## Ba3Fe2In [P21/c], (1 0 0) surface plane
ML-r2SCAN results
adsorption energy of H by r2SCAN: -0.6 eV

## ScPtGe2As5 [P3m1], (01-11) surface
ML-RPBE results
adsorption energy of Cl by RPBE: -1.0 eV